{"compound": "Zr4WRu3", "space_group": "P4/mmm", "method": "ML-DFT-r2SCAN", "dielectric loss factor ε″ at 633 nm wavelength": 24}
{"compound": "HfPd12Bi3", "space_group": "P4/mmm", "method": "ML-DFT-r2SCAN", "dielectric loss factor ε″ at 633 nm wavelength": 34}
{"compound": "Ca2Na6As5", "space_group": "I4/mmm", "method": "ML-DFT-r2SCAN", "dielectric loss factor ε″ at 633 nm wavelength": 2}
{"compound": "Nd3GaCo9Bi6", "space_group": "Cmmm", "method": "ML-r²SCAN+rVV10", "dielectric loss factor ε″ at 633 nm wavelength": 20}